These calculated values have been blurred a little, so none is exact

crystal	symmetry	system	method	remark	result
monoclinic hafnium oxide	No. 14	(N_i + N_i) complex	approximate HSE06	the host may rearrange around N_i–N_i(-4); N_i–N_i(-4) may not be converged	ε(2-/4-) − Ev 3.41 eV
hexagonal gallium nitride	-	(Sc_Ga + Mg_Ga) complex	approximate HSE06	-	ε(0/-) − Ev 0.34 eV
alpha-Al2O3	R-3c	Cl on O's site next to F on O's site	approximate HSE06	-	ε(2+/0) − Ev 6.12 eV